Machine-learning estimates, not calculations

At the ML-r²SCAN+rVV10 level, the interface between NiAl(110) and CaF2(110) (remark: this method failed a lab check: a work of adhesion's change between two substrates) shows a work of separation W_sep of 0.7 J m-2.